Rough figures, taken from calculations and perturbed at random

Mobile interstitial Ge, q = +4 in wurtzite ZnO was studied in approximate r2SCAN (remark: In r2SCAN a form with the displaced host atom further from the guest, or the host further rearranged, lies up to 0.5 eV below the lowest compact form), where its hopping barrier for long-range diffusion (within the (0 0 1) plane) equals 1.92 eV.
Within approximate HSE06, the Sn_Ga–V_Ga complex in the -2 charge state in GaP [F-43m] (zinc-blende) is found to have a migration barrier (in all three dimensions) of 2.54 eV.
Within approximate r2SCAN, diffusing W interstitials carrying total charge +3 in rutile GeO2 (unpaired electrons: 1) is found to have a kinetic barrier to long-range diffusion (along [0 0 1]) of 2.15 eV.
Mn(i), q = 0 in HfZrO4 (ordered ferroelectric, unpaired electrons: 1) was studied in approximate HSE06 (remark: If the spin changes on the way, to 3 unpaired electrons, the barrier in r2SCAN could be as low as 1.76 eV; If the spin changes on the way, to 3 unpaired electrons, the barrier in HSE06 could be as low as 1.50 eV), where its migration barrier (along [1 0 0]) equals 2.46 eV.
Within approximate HSE06, the Be interstitial in the +2 charge state in α-quartz SiO2 is found to have a kinetic barrier to long-range diffusion (along [0 0 1]) of 0.5 eV.
Within approximate r2SCAN, the S_N–V_N complex with charge +2 in cubic BN is found to have a long-range migration barrier (in all three dimensions) of 7.38 eV.
Within approximate r2SCAN, interstitially diffusing C in Nb (bcc) is found to have a long-range migration barrier (in all three dimensions) of 1.04 eV.
Migration of interstitial Ge in AlAs [F-43m] (zinc-blende, charge 0) was studied in approximate r2SCAN, where its diffusion barrier (in all three dimensions) equals 0.86 eV.